# Values estimated by a neural network for possibly hypothetical materials (not calculations)

crystalline vanadium nitride/a-HfO$_2$ gate stack, with 2 O/nm² at the interface by ML-r²SCAN (remark: a learned potential made the glass; this method failed a lab check) => effective work function 4.76 eV
Ce$_7$Hf$_7$Ti$_2$O$_{32}$ (space group P-4m2), (112) facet, from the bulk band edges by ML-HSE => ionization energy 7.58 eV
Sn$_3$(PO$_4$)P (space group P3) by ML-r2SCAN+rVV10 => bulk modulus 22.9 GPa
amorphous Al62P38 oxynitride with 59% N by ML-r²SCAN (remark: a learned potential made the glass) => static dielectric constant 8.9
TlSrSH (space group R3m) by ML-r2SCAN+rVV10 => hole mass 0.68 m_e
GaPbS3 (space group P-31m), (10-10) surface by ML-r2SCAN+rVV10 => surface energy 0.26 J/m2
fcc copper, C at infinite dilution by ML-r²SCAN => heat of solution from its element 2.94 eV
ScPtCuAu (space group I-4m2) by ML-r²SCAN => shear modulus 58 GPa